Surrogate-model predictions

| formula | functional | remark | result |
|---|---|---|---|
| sodium chloride (100) [Fm-3m] on top of ZrCoBi(100) [F-43m] | ML-predicted r2SCAN+rVV10 | - | work of separation per unit area 0.53 J/m2 |
| Pd3Sn(100) [Pm-3m] on top of titanium monoboride (101) [Pnma] | ML-predicted r2SCAN+rVV10 | - | work of separation per unit area 4.49 J/m2 |
| La(001) on HfSiO4(101) (zircon structure) | ML-predicted r2SCAN+rVV10 | this method failed a lab check: a work of adhesion's change between two substrates | interface separation energy 1.83 J/m2 |
| scandium monoselenide (100) [Fm-3m] on top of potassium magnesium hydride (110) [Pm-3m] | ML-predicted r2SCAN+rVV10 | this method failed a lab check: work of separation | work of separation per unit area 0.96 J/m2 |
| strontium disulfide (112) [I4/mcm] on top of RbErO2(0001) [R-3m] | ML-predicted r2SCAN+rVV10 | - | work of separation per unit area 0.36 J/m2 |
| Fd-3m YPt2(111) on Pm-3m ErMg(110) | ML-predicted r2SCAN+rVV10 | - | work of separation per unit area 3.43 J/m2 |
| iron diarsenide (010) [Pnnm] on top of strontium manganite (110) [Pm-3m] | ML-predicted r2SCAN+rVV10 | - | work of separation per unit area 1.27 J/m2 |
| Ni2In3(0001) [P-3m1] on top of germanium selenide (001) [Pnma] | ML-predicted r2SCAN+rVV10 | this method failed a lab check: work of separation | work of separation per unit area 1.04 J/m2 |
| beryllium(0001) coating on magnesium carbonate (10−14) | ML-predicted r2SCAN+rVV10 | this method failed a lab check: a work of adhesion's change between two substrates | interface separation energy 0.38 J/m2 |
| boron nitride (110) [F-43m] on top of copper gallium oxide (01-12) [R-3m] | ML-predicted r2SCAN+rVV10 | - | work of separation per unit area 0.64 J/m2 |
| C2/m Al2O3(100) on Aem2 Bi2TeO5(100) | ML-predicted r2SCAN+rVV10 | - | work of separation per unit area 0.5 J/m2 |
| Ta2Se(001) [P4/nmm] on top of VTc(100) [Pm-3m] | ML-predicted r2SCAN+rVV10 | - | work of separation per unit area 2.04 J/m2 |
| magnesium germanium arsenide (001) [I-42d] on top of barium orthostannate (001) [I4/mmm] | ML-predicted r2SCAN+rVV10 | - | work of separation per unit area 1.02 J/m2 |
| TbNiSb(110) [F-43m] on top of calcium fluoride (110) [Fm-3m] | ML-predicted r2SCAN+rVV10 | - | work of separation per unit area 0.84 J/m2 |
| Ccce AuSn4(010) on Pm-3m CuAu3(100) | ML-predicted r2SCAN+rVV10 | - | work of separation per unit area 1.88 J/m2 |
| SrSn(111) [Cmcm] on top of zirconium trialuminide (001) [I4/mmm] | ML-predicted r2SCAN+rVV10 | - | work of separation per unit area 1.41 J/m2 |